Estimates, from a fitted model

ML-estimated heat of formation [eV/at.]
I2O3: -0.36
Tl-Sc-Sn compound TlSc15Sn9: -0.75
Nb3AlBr9N3 [Pmn2_1, orthorhombic]: -1.1
Ce2Bi3Te4Br3O15: -1.7
ytterbium gadolinium boride (Yb17GdB8): -0.32
lanthanum oxide (LaO2): -3.3
zinc tungsten oxide (Zn2W3O8): -2.0
Lu-Sn compound LuSn3: -0.46